ML-r2SCAN gives the dilute limit of Se doping in cubic W (wolfram) [No. 223] a solution energy referenced to the solute's elemental chemical potential of 2.69 eV.
ML-r2SCAN predicts that the dilute limit of Ti doping in tetragonal In (indium metal) [No. 139] has a solution energy referenced to the solute's elemental chemical potential of 0.28 eV.